Formula	Space group	System	Theory	Remark	Result
Hf2Ga2Se	R-3m	-	ML-r2SCAN	-	estimated bandgap 0.00 eV
La2Rh2Ga3	C2/m	-	ML-r2SCAN	-	free-carrier plasma frequency 3.66 eV
ScBe3P3	P63/mmc	Te on P's site	ML-HSE06	further charges may be stable	trap level E_t − E_v (-/0) 1.01 eV
SrZn6Ga10Sn5	C2/c	-	ML-r2SCAN	-	intrinsic resistivity at 300 K 44.5 uOhm cm
VPd2Pb	Fm-3m	(331)-oriented surface	ML-r2SCAN	-	vacuum work function 4.28 eV
BaZrN2	I-42d	-	ML-r2SCAN	-	G-modulus 28.9 GPa
amorphous As28La25Se47	-	-	ML-r2SCAN+rVV10	a learned potential made the glass	Young's modulus E 34.5 GPa
YZr7Ti8Re6Os2	P312	-	ML-r2SCAN	-	G-modulus 54 GPa
BaNb2O6	Pbam	Ti-on-Nb substitution (Ti(Nb)), at the chemical potential limit most favorable to the defect	ML-r2SCAN with HSE06 band edges	further charges may be stable	energy of defect formation with the Fermi level at the gap centre -0.02 eV
amorphous SrGeO3 on 4H-SiC	-	-	ML-r2SCAN with hybrid band edges	a learned potential made the glass; this method failed a lab check	CBM of the insulator relative to the semiconductor 0.01 eV
Y5Mo2O12	C2/m	-	ML-r2SCAN	-	estimated bandgap 0.36 eV
Hf3Sn2B3	Imma	(011) surface	ML-r2SCAN	-	vacuum work function 4.22 eV
(La2O3)0.554(Al2O3)0.232(SiO2)0.214 glass	-	-	ML-HSE06	a learned potential made the glass	estimated bandgap with tail states 5.20 eV
Sr3Ti2O7(001)/Li3NbO4(110) junction	-	-	ML-r2SCAN+rVV10	this method failed a lab check	interface separation energy 0.92 J m-2
Lu2BeO4	I-42d	N-on-O substitution (N(O))	ML-HSE06	further charges may be stable	trap level E_t − E_v (0/+) 1.52 eV
film of BaSiF6(11-20) on Si(110), coincidence cell 2	-	-	ML-r2SCAN+rVV10 with HSE06 band edges	-	VBM of the film relative to the substrate -6.12 eV